MnAsS3 (space group C2/m, no. 12), antisite sulfur on the manganese sublattice by ML-r2SCAN+rVV10 with HSE06 band edges (remark: further charges may be stable) → (+/0) CTL above the VBM 0.55 eV
Sc4Co2Pd (space group R-3m, no. 166) by ML-r²SCAN → ħω_p 3.02 eV